Estimates, from a fitted model

ML-estimated fundamental gap [eV]
Cs₂Te₄CrAg₃ 0.9
CsSnH1.55Br1.45 3.3
Mg₃Sb₀.₉₃Bi₁.₀₇ (P3̄m1) 0.16
WCdSrBaSe₆ 1.6
RbNaAs₂Pd₃S₉ 1.7
BiDyO₉W₂ (Pnma) 3.2
WMo₂BaO₉ 1.9
OZnIn₄N₄ 1.3
InYEu₂Te₅ 1.1
K₇Ho₂As₆Nb 1.1
Zr₁.₈₀₄₂Hf₀.₀₅₅₈CuS₄ 1.1
Ca2H6Sr4O4F 4.1
Zn₀.₉₉Be₀.₀₁S 3.7
SrSbSe₃ 1.3
Al2Se1.9S1.1 3.4
Li₀.₀₄Tl₁.₉₆SnAs₂Se₆ 1.1
Zn0.22Hg0.78Se 0.39
CuIn₀.₆₃Al₀.₃₇S₂ 2.0
HgBaO₇P₂ 4.0
EuTmCu₀.₉₄Ag₀.₀₆S₃ 2.0
BaIr4In2Ge4 0.23
In₂GdSbO₇ 3.9
V₄ErS₈ 0.28
RbLi2Sb 1.4
MgBe₂P₁.₆As₀.₄ 1.6
Pb₂.₇₇Co₀.₂₃O₄ (Pbam) 1.9
LiBaCl₃ 7.9
TlLaGdTmS₅ 2.1
Mo0.34W1.66Te4 0.30
Li₂GeP₂Se₆ 1.8
SrReH8.55F0.45 4.2
HoBa₂B₂BrO₆ 5.2